ML estimates for materials that may not exist (not first-principles results):

an ML model of a learned potential gives amorphous Te0.6Sc0.36Ti0.04O1.585N0.157 a density of 4.42 g/cm³.
ML-DFT (r2SCAN) gives a ScGa3/Cd2SeTe (001) Schottky junction an interface energy of -0.13 J/m².